# Predictions of a model fitted to DFT for materials that may not exist (not calculations)

When amorphous Ta47B40Hf13 oxide is calculated with ML-r2SCAN meta-GGA (remark: a learned potential made the glass), the static dielectric constant is 11.8.
We ran ML-r2SCAN meta-GGA on glassy AgSe (atomic ratio Ag:Se = 49:51) (remark: a learned potential made the glass) and found that its static dielectric constant is 20.7.
We ran ML-r2SCAN meta-GGA on amorphous Cu74Ba26 oxynitride with 16% N (remark: a learned potential made the glass) and found that its static dielectric constant is 13.9.
We ran ML-r2SCAN meta-GGA on glassy ZrGeTe (atomic ratio Zr:Ge:Te = 46:27:27) (remark: a learned potential made the glass) and found that its static dielectric constant is 20.1.
We ran ML-r2SCAN meta-GGA on glassy Te<sub>26.4</sub>Bi<sub>4.2</sub>Al<sub>4.2</sub>O<sub>65.3</sub> (remark: a learned potential made the glass) and found that its static dielectric constant is 20.0.
When glassy Zn<sub>31.2</sub>W<sub>6.2</sub>Ge<sub>4.2</sub>O<sub>58.3</sub> is calculated with ML-r2SCAN meta-GGA (remark: a learned potential made the glass), the static dielectric constant is 13.1.
We ran ML-r2SCAN meta-GGA on glassy SbSeS (atomic ratio Sb:Se:S = 39:14:47) (remark: a learned potential made the glass) and found that its static dielectric constant is 23.2.
When amorphous Al57Y25Hf18 oxide is calculated with ML-r2SCAN meta-GGA (remark: a learned potential made the glass), the static dielectric constant is 13.1.
We ran ML-r2SCAN meta-GGA on amorphous Al86Ge14 oxide (remark: a learned potential made the glass) and found that its static dielectric constant is 8.8.
When amorphous B40H42N18 at 2.009 g/cm³ is calculated with ML-r2SCAN meta-GGA (remark: a learned potential made the glass), the static dielectric constant is 6.59.
When amorphous Al58Zr28Si14 oxynitride with 19% N is calculated with ML-r2SCAN meta-GGA (remark: a learned potential made the glass), the static dielectric constant is 12.6.
When glassy LaSe (atomic ratio La:Se = 29:71) is calculated with ML-r2SCAN meta-GGA (remark: a learned potential made the glass), the static dielectric constant is 22.5.
We ran ML-r2SCAN meta-GGA on glassy Nb–Sc–Al–O–N (21.1 at.% Nb, 9.4 at.% Sc, 5.8 at.% Al, 40.1 at.% O and 23.6 at.% N) (remark: a learned potential made the glass) and found that its static dielectric constant is 25.4.
We ran ML-r2SCAN meta-GGA on glassy Al–Hf–La–Si–O–N (18.4 at.% Al, 8.6 at.% Hf, 8.2 at.% La, 3.9 at.% Si, 52.3 at.% O and 8.5 at.% N) (remark: a learned potential made the glass) and found that its static dielectric constant is 14.5.
We ran ML-r2SCAN meta-GGA on amorphous Si80Mg20 oxynitride with 33% N (remark: a learned potential made the glass) and found that its static dielectric constant is 6.72.
We ran ML-r2SCAN meta-GGA on glassy AlTeSe (atomic ratio Al:Te:Se = 27:17:56) (remark: a learned potential made the glass) and found that its static dielectric constant is 12.6.
We ran ML-r2SCAN meta-GGA on glassy Hf<sub>25.8</sub>Zr<sub>6</sub>Ta<sub>1.3</sub>O<sub>66.9</sub> (remark: a learned potential made the glass) and found that its static dielectric constant is 20.2.
When glassy Ge–Zn–O–N (38.6 at.% Ge, 1.6 at.% Zn, 21.5 at.% O and 38.2 at.% N) is calculated with ML-r2SCAN meta-GGA (remark: a learned potential made the glass), the static dielectric constant is 10.5.
We ran ML-r2SCAN meta-GGA on amorphous Al72Cu18Sc10 oxynitride with 22% N (remark: a learned potential made the glass) and found that its static dielectric constant is 10.8.
We ran ML-r2SCAN meta-GGA on glassy Ge<sub>17.5</sub>Al<sub>15.7</sub>Y<sub>3.3</sub>O<sub>63.5</sub> (remark: a learned potential made the glass) and found that its static dielectric constant is 9.1.
When glassy Sr<sub>29.9</sub>Sn<sub>13.4</sub>O<sub>56.7</sub> is calculated with ML-r2SCAN meta-GGA (remark: a learned potential made the glass), the static dielectric constant is 13.6.
When amorphous In70Te30 oxide is calculated with ML-r2SCAN meta-GGA (remark: a learned potential made the glass), the static dielectric constant is 16.9.
When glassy Ge<sub>13.3</sub>Sn<sub>10.7</sub>Si<sub>9.3</sub>O<sub>66.7</sub> is calculated with ML-r2SCAN meta-GGA (remark: a learned potential made the glass), the static dielectric constant is 7.6.
When amorphous Al90N10 at 2.321 g/cm³ is calculated with ML-r2SCAN meta-GGA (remark: a learned potential made the glass), the static dielectric constant is 15.7.
When glassy Sn<sub>14.3</sub>Zn<sub>13.5</sub>Ga<sub>12</sub>O<sub>60.2</sub> is calculated with ML-r2SCAN meta-GGA (remark: a learned potential made the glass), the static dielectric constant is 13.7.
When glassy Si–Mg–O–N (28.8 at.% Si, 15.5 at.% Mg, 21.2 at.% O and 34.6 at.% N) is calculated with ML-r2SCAN meta-GGA (remark: a learned potential made the glass), the static dielectric constant is 9.0.
When amorphous Al74Hf26 oxynitride with 35% N is calculated with ML-r2SCAN meta-GGA (remark: a learned potential made the glass), the static dielectric constant is 12.6.
We ran ML-r2SCAN meta-GGA on glassy Ti<sub>22.2</sub>Zn<sub>16.7</sub>O<sub>61.1</sub> (remark: a learned potential made the glass) and found that its static dielectric constant is 24.2.
When amorphous Ge55Se35S10 is calculated with ML-r2SCAN meta-GGA (remark: a learned potential made the glass), the static dielectric constant is 21.1.
We ran ML-r2SCAN meta-GGA on glassy Ge<sub>18.2</sub>B<sub>18.2</sub>O<sub>63.6</sub> (remark: a learned potential made the glass) and found that its static dielectric constant is 4.60.
We ran ML-r2SCAN meta-GGA on amorphous Si49B23Al15Sr13 oxynitride with 26% N (remark: a learned potential made the glass) and found that its static dielectric constant is 6.65.
We ran ML-r2SCAN meta-GGA on glassy Mg<sub>22</sub>Nb<sub>14.6</sub>Al<sub>1.9</sub>O<sub>61.5</sub> (remark: a learned potential made the glass) and found that its static dielectric constant is 16.1.